amorphous Si83Sc13Al4 oxynitride with 26% N by an ML model of a learned potential => density 2.64 g/cm³
glassy Ge49Si9Se42 (at.%) by an ML model of a learned potential => density 4.42 g/cm³